Task: estimate the ML-r2SCAN result for crystalline NbTi on amorphous HfO2 (remark: a learned potential made the glass; this method failed a lab check).
Answer: EWF 3.68 eV

Q: What does ML-r2SCAN give for SnHf on amorphous HfO2 (remark: a learned potential made the glass; this method failed a lab check)?
A: The EWF is 3.64 eV.

Task: estimate the ML-r2SCAN result for largely disordered AgRe on amorphous ZrO2 with 4.5 O/nm² between them (remark: a learned potential made the glass; this method failed a lab check).
Answer: EWF 4.75 eV

Q: What does ML-r2SCAN give for crystalline Mo3ReC4 on amorphous Al2O3 with 4.5 O/nm² between them (remark: a learned potential made the glass; this method failed a lab check)?
A: The EWF is 4.65 eV.

Task: estimate the ML-r2SCAN result for BaTi/a-HfSiO4 (remark: a learned potential made the glass; this method failed a lab check).
Answer: EWF 3.60 eV

Q: What does ML-r2SCAN give for largely disordered Hf3Ca on amorphous HfO2 (remark: a learned potential made the glass; this method failed a lab check)?
A: The EWF is 3.39 eV.

Q: What does ML-r2SCAN give for Cd3In on amorphous Al2O3 (remark: a learned potential made the glass; this method failed a lab check)?
A: The EWF is 3.84 eV.

Q: What does ML-r2SCAN give for Pt3Mo/a-Al2O3 (remark: a learned potential made the glass; this method failed a lab check)?
A: The EWF is 5.03 eV.

Q: What does ML-r2SCAN give for Fe3Mo on amorphous HfO2 with 4.5 O/nm² between them (remark: a learned potential made the glass; this method failed a lab check)?
A: The EWF is 4.55 eV.

Task: estimate the ML-r2SCAN result for Ru3Mn/a-Al2O3, with 7 interfacial O atoms per nm² (remark: a learned potential made the glass; this method failed a lab check).
Answer: EWF 5.70 eV

Q: What does ML-r2SCAN give for Tc3Si/a-HfO2 (remark: a learned potential made the glass; this method failed a lab check)?
A: The EWF is 4.12 eV.

Task: estimate the ML-r2SCAN result for Tc3Co/a-HfO2 (remark: a learned potential made the glass; this method failed a lab check).
Answer: EWF 4.15 eV

Q: What does ML-r2SCAN give for largely disordered BeTa/a-SiO2 (remark: a learned potential made the glass; this method failed a lab check)?
A: The EWF is 3.84 eV.

Q: What does ML-r2SCAN give for crystalline V3WN4/a-HfSiO4, with 7 interfacial O atoms per nm² (remark: a learned potential made the glass; this method failed a lab check)?
A: The EWF is 5.99 eV.

Q: What does ML-r2SCAN give for crystalline Ti3Cd on amorphous ZrO2 with 4.5 O/nm² between them (remark: a learned potential made the glass; this method failed a lab check)?
A: The EWF is 3.58 eV.

Task: estimate the ML-r2SCAN result for TiW/a-HfSiO4 (remark: a learned potential made the glass; this method failed a lab check).
Answer: EWF 3.99 eV

Task: estimate the ML-r2SCAN result for HfV/a-Al2O3 (remark: a learned potential made the glass; this method failed a lab check).
Answer: EWF 3.60 eV

Q: What does ML-r2SCAN give for Ru3Ta on amorphous Al2O3 with 7 O/nm² between them (remark: a learned potential made the glass; this method failed a lab check)?
A: The EWF is 5.29 eV.

Q: What does ML-r2SCAN give for Pt3Ca/a-SiO2 (remark: a learned potential made the glass; this method failed a lab check)?
A: The EWF is 3.49 eV.

Q: What does ML-r2SCAN give for crystalline Ta3YN4/a-HfO2, with 4.5 interfacial O atoms per nm² (remark: a learned potential made the glass; this method failed a lab check)?
A: The EWF is 4.12 eV.

Q: What does ML-r2SCAN give for TlTa/a-HfO2 (remark: a learned potential made the glass; this method failed a lab check)?
A: The EWF is 3.96 eV.

Task: estimate the ML-r2SCAN result for Ga3Ag on amorphous HfSiO4 (remark: a learned potential made the glass; this method failed a lab check).
Answer: EWF 4.18 eV

Q: What does ML-r2SCAN give for PbZr/a-ZrO2 (remark: a learned potential made the glass; this method failed a lab check)?
A: The EWF is 3.75 eV.

Task: estimate the ML-r2SCAN result for Cd3Hf/a-HfO2 (remark: a learned potential made the glass; this method failed a lab check).
Answer: EWF 3.57 eV